Estimated by a model fitted to DFT

At the ML-r2SCAN+rVV10 level, orthorhombic chrome carbide (001) on top of orthorhombic magnesium germanium nitride (010) (remark: this method failed a lab check: work of separation) shows a work of separation of 3.13 J/m².